A fitted model's guesses for real and hypothetical materials.

The (010) surface of Y₃LuHg₄Se₆S₂ in P1̄ was studied in ML-r²SCAN+rVV10, where its ionization energy equals 5.92 eV.

amorphous Hf0.6Y0.4O1.54N0.17 on GaN was studied in ML-r²SCAN with hybrid band edges (remark: a learned potential made the glass; this method failed a lab check), where its electron barrier equals 1.55 eV.

Within ML-r²SCAN+U, lanthanum(III) molybdate in C2/c is found to have an energy of formation of -2.67 eV/atom.

a stack of two Cu₂MoS₄ monolayers was studied in ML-r²SCAN+rVV10 (remark: this method failed a lab check), where its work of separation equals 0.280 J/m².

Within ML-r2SCAN, Na₆CaCd₂Ge₃O₁₂ in Pc is found to have an energy of formation of -1.95 eV/atom.

Within ML-HSE06+SOC, the InₓGa₁₋ₓP (x = 0.375)–Ge heterointerface, strained to In₀.₁₂₅Al₀.₈₇₅As (110) (remark: this method failed a lab check) is found to have a hole barrier from the first layer into the second of -0.97 eV.

Within ML-r2SCAN, the (111) surface of V5C2 in C2/c is found to have an adsorption energy of O by r2SCAN of -3.04 eV.

Within ML-r²SCAN+rVV10, Cr(110) on Ga-ended Ti2GaC(0001) (211 MAX structure) (remark: this method failed a lab check) is found to have a work of separation of 3.63 J/m².

Within ML-r2SCAN, the (0001) surface of Ba₃In₃Sb₂Ir₂Au₂ in P6/mmm is found to have a surface energy of 0.69 J/m2.

C₁₂H₆O₂S₂ in P2₁/c was studied in ML-r²SCAN+rVV10, where its hole mass equals 4.2 m_e.

single-layer phosphorene in contact with TaN(100) was studied in ML-r²SCAN+rVV10 with HSE06 band edges (remark: this method failed a lab check), where its electron barrier equals 0.36 eV.

W alloyed with Sc (T = 900 K) was studied in ML-r2SCAN, where its free energy of segregation to grain boundaries equals -0.69 eV.

The (110) surface of TiAuZn₂ in Cmcm was studied in ML-r2SCAN, where its work function equals 4.39 eV.

NaI(100) [Fm3̄m] contacted by Ti₃Al(0001) [P6₃/mmc] was studied in ML-r²SCAN+rVV10 with HSE06 band edges (remark: this method failed a lab check), where its electron barrier equals 0.71 eV.

Zr3Pt in Cmcm was studied in ML-r2SCAN, where its bulk modulus equals 119 GPa.

Within ML-r2SCAN, Ti alloyed with O (T = 550 K) is found to have a free energy of segregation to grain boundaries of -0.09 eV.